ML estimates for known or invented materials (not calculations)

crystal  theory  shortest distance across [Å]
ZnO (112̄0) on a TaGe₂ (0001) substrate  ML-r2SCAN+rVV10  1.9
BeS (110) on a LaOS (111) substrate  ML-r2SCAN+rVV10  1.6
Cu (100) on a PaCl₅ (110) substrate  ML-r2SCAN+rVV10  2.4
LaZn (100) on a ZnO (112̄0) substrate  ML-r2SCAN+rVV10  2.2
C2/m NiPS3(001) on P4/nmm TaMoN(001)  ML-r2SCAN+rVV10  2.7
ThN (111) on a BeO (0001)B substrate, lattice match 2  ML-r2SCAN+rVV10  2.2
Ta (100) on a Si₂N₂O (110) substrate  ML-r2SCAN+rVV10  2.1
I41/amd Sn(101) on Pnma MoO3(100)  ML-r2SCAN+rVV10  2.2
ThN (100) on a MgSiN₂ (010) substrate  ML-r2SCAN+rVV10  1.9
Pm-3m PrB6(111) on C2/c Y2MoO6(110)  ML-r2SCAN+rVV10  1.5
VTc (110) on an In₂Si₂O₇ (110) substrate  ML-r2SCAN+rVV10  2.0
IrGe (011) on a 4H SiC (112̄0) substrate  ML-r2SCAN+rVV10  2.0
BaNiF₆ (112̄0) on a Pt₂Si₃ (0001) substrate, lattice match 2  ML-r2SCAN+rVV10  1.6
Fd-3m NdPt2(100) on I4/mcm SrS2(001)  ML-r2SCAN+rVV10  2.5
BiTaO₄ (010) on a CaO (100) substrate  ML-r2SCAN+rVV10  2.3
WSe₂ (0001) on an In₂Ge₂O₇ (010) substrate  ML-r2SCAN+rVV10  2.9
La₂Zr₂O₇ (110) on a HfSe₂ (0001) substrate  ML-r2SCAN+rVV10  3.1
P-4m2 CdZnTe2(001) [zincblende (100)] on Fd-3m ZnGa2O4(110)  ML-r2SCAN+rVV10  2.0
BaAg₂ (011) on a La₂Si₂O₇ (100) substrate  ML-r2SCAN+rVV10  2.6
Yb (111) on a Ge₂Sb₂Te₅ (0001) substrate  ML-r2SCAN+rVV10  3.0
Al₅C₃N (0001) on a Si₂CN₄ (100) substrate  ML-r2SCAN+rVV10  1.8
ZrN (100) on a HfGeO₄ (001) substrate  ML-r2SCAN+rVV10  2.1
TiSi₂ (010) [Fddd] on an YPt₃ (111) substrate  ML-r2SCAN+rVV10  2.3
P41212 SiO2(101) on F-43m ZnS(100), fit 2  ML-r2SCAN+rVV10  1.9
As₂Te₃ (001) on a FeSi₂ (201) substrate  ML-r2SCAN+rVV10  2.3
MgAg (100) on a SrCO₃ (001) substrate  ML-r2SCAN+rVV10  2.1
Bi₂Te₃ (0001) on an YCuS₂ (101) substrate  ML-r2SCAN+rVV10  2.8
CoGe (110) on a TiO₂ (100) [P4₂/mnm] substrate  ML-r2SCAN+rVV10  1.8
CaMg₂Bi₂ (0001) on a Mg₄Nb₂O₉ (0001) substrate, lattice match 2  ML-r2SCAN+rVV10  2.1
Cc Cu2SiSe3(010) on Fm-3m K2S(110), fit 2  ML-r2SCAN+rVV10  2.1
TbAs (100) on a TiNiSn (110) substrate  ML-r2SCAN+rVV10  2.4
CdTe (110) on a ScAlN₂ (100) [wurtzite (11-20)] substrate  ML-r2SCAN+rVV10  2.2